Estimated by a model fitted to DFT

Within surrogate r²SCAN+rVV10, orthorhombic RbO(001) deposited on P-AuBr(001) is found to have a work of separation of 0.36 J/m².
Within surrogate r²SCAN+rVV10, F-43m BAs(100) on Pna21 BeSiN2(010) is found to have a work of separation of 2.3 J/m².
rhombohedral Ga2O3(01-12) deposited on orthorhombic Si2N2O(110) was studied in surrogate r²SCAN+rVV10, where its work of separation equals 3.14 J/m².
Fm-3m Co(110) on Fd-3m LuIr2(110) was studied in surrogate r²SCAN+rVV10, where its work of separation equals 3.96 J/m².
Within surrogate r²SCAN+rVV10, cubic FeSi(110) deposited on β-Ba2TiO4(10-1) is found to have a work of separation of 1.46 J/m².
Pm-3n Mo3Ge(111) on R-3m BaNiF6(11-20) was studied in surrogate r²SCAN+rVV10 (remark: this method failed a lab check: work of separation), where its work of separation equals 3.21 J/m².
cubic PtAl(110) deposited on orthorhombic Ag2SeO4(011) was studied in surrogate r²SCAN+rVV10 (remark: this method failed a lab check: work of separation), where its work of separation equals 2.16 J/m².
L21 Co2FeAl(111) deposited on body-centered tetragonal In(101) was studied in surrogate r²SCAN+rVV10, where its work of separation equals 2.4 J/m².
P4/mmm CoPt(100) on I41/amd TiO2(101) was studied in surrogate r²SCAN+rVV10 (remark: this method failed a lab check: work of separation), where its work of separation equals 1.51 J/m².
Within surrogate r²SCAN+rVV10, tetragonal FeNi(101) deposited on cubic BaF2(110) (remark: this method failed a lab check: work of separation) is found to have a work of separation of 0.65 J/m².
Within surrogate r²SCAN+rVV10, cubic Laves phase HfMo2(110) deposited on tetragonal YSi2(001) is found to have a work of separation of 4.14 J/m².
Within surrogate r²SCAN+rVV10, anti-Ruddlesden-Popper Ca4P2O(110) deposited on monoclinic GdNbO4(22-1) is found to have a work of separation of 0.9 J/m².
bcc Li(100) deposited on tetragonal MgH2(100) was studied in surrogate r²SCAN+rVV10 (remark: this method failed a lab check: work of separation), where its work of separation equals 0.6 J/m².
rhombohedral La4Ti3O12(0001) deposited on hexagonal GaS(0001) was studied in surrogate r²SCAN+rVV10, where its work of separation equals 0.36 J/m².
tetragonal HgCdTe2(100) [zincblende (110)] deposited on rhombohedral LaAlO3(10-14) was studied in surrogate r²SCAN+rVV10, where its work of separation equals 0.57 J/m².
Within surrogate r²SCAN+rVV10, delafossite PtCoO2(01-12) deposited on cubic InP(110) (remark: this method failed a lab check: work of separation) is found to have a work of separation of 1.48 J/m².
Within surrogate r²SCAN+rVV10, P63/mmc VP(10-10) on P-62m Pt2Ge(10-10) is found to have a work of separation of 2.66 J/m².
Within surrogate r²SCAN+rVV10, orthorhombic SrHfO3(010) deposited on tetragonal ZnSnP2(100) is found to have a work of separation of 0.6 J/m².
Within surrogate r²SCAN+rVV10, tetragonal CuAu(001) deposited on hexagonal PtSn(10-11) is found to have a work of separation of 3.13 J/m².
hexagonal Sr(0001) deposited on cubic Si(111) was studied in surrogate r²SCAN+rVV10 (remark: this method failed a lab check: work of separation), where its work of separation equals 2.29 J/m².
Within surrogate r²SCAN+rVV10, Fm-3m PtIn2(111) on P63/mmc ZrNi3(0001) is found to have a work of separation of 2.55 J/m².
hexagonal Zr(10-10) deposited on monoclinic BiVO4(110) was studied in surrogate r²SCAN+rVV10 (remark: this method failed a lab check: work of separation), where its work of separation equals 3.39 J/m².
the tungsten carbide-structured TaN(10−10)/Y(0001) interface was studied in surrogate r²SCAN+rVV10 (remark: this method has passed no lab check, and failed one on pairs that react), where its work of separation equals 3.18 J/m².
hexagonal Re(10-10) deposited on cubic LaRh2(100) was studied in surrogate r²SCAN+rVV10, where its work of separation equals 3.81 J/m².